Approximate values from a learned model (not calculations):

[ML-r2SCAN+U] monoclinic Cu2Nb2O7 [#15], for T = 300 K: percentage contribution of four-phonon processes to the scattering of heat-carrying phonons = 18.8